Properties predicted by machine learning (not simulated directly):

We ran ML-r²SCAN+rVV10 with HSE06 band edges on Os(0001) on YVO4(100) (zircon structure) and found that its n-type barrier height is 0.59 eV.
We ran ML-r²SCAN+rVV10 with HSE06 band edges on a Cu(111)/CaTiO₃(001) stack and found that its n-type barrier height is 0.26 eV.